compound  space group  system  method  E_surf [J/m^2]
KInO2(10-17) slab  R-3m, #166  -  ML-r2SCAN  0.72
Na2RhGe2(10-12) slab  P-3m1, #164  -  ML-r2SCAN  0.45
ScBiCl6(102) slab  Amm2, #38  -  ML-r²SCAN+rVV10  0.20
Fr2GeF6(01-12) slab  P-3m1, #164  -  ML-r2SCAN  0.17
Y3Pd2Ru9(012) slab  Immm, #71  -  ML-r2SCAN  2.09
Be2SnSiN4  Pmn21  (110) surface  ML-r²SCAN+rVV10  1.84
Ti4Mn2Pt3C3  I-4m2  (332) surface  ML-r2SCAN  2.06
Mo2TcSe4  P-1  (010) surface  ML-r²SCAN+rVV10  0.47
Ba3RhAs3(121) slab  Pnma, #62  -  ML-r2SCAN  0.52
Sc3Zn2Sn4(010) slab  C2/m, #12  -  ML-r²SCAN+rVV10  1.02
ZnAs  Pbca  (101) surface  ML-r²SCAN+rVV10  0.68
MgAl3SiAs5  I-42d  (110) surface  ML-r²SCAN+rVV10  0.91
LiNdGe2(010) slab  Pnma, #62  -  ML-r2SCAN  0.91
Ta2VPtN(105) slab  P4/mmm, #123  -  ML-r2SCAN  2.50
Ta2Fe3Os(10-10) slab  P63/mmc, #194  -  ML-r2SCAN  2.85
HfZn3(10-13) slab  P63/mmc, #194  -  ML-r2SCAN  1.55
MnRu4Pb6(110) slab  Cm, #8  -  ML-r2SCAN  0.68
RbIn2Cu2(001) slab  I4/mmm, #139  -  ML-r²SCAN+rVV10  0.44
BaBi2F11  Ibam  (011) surface  ML-r²SCAN+rVV10  0.30
LaInTe3  R-3  (10-10) surface  ML-r2SCAN  0.25
LiPtIn2(331) slab  Fm-3m, #225  -  ML-r2SCAN  0.77
BiAuCl4(221) slab  P4122, #91  -  ML-r2SCAN  0.08
La3InTe2(113) slab  Fddd, #70  -  ML-r2SCAN  0.60
V4Au2C3(0001) slab  R-3m, #166  -  ML-r2SCAN  0.86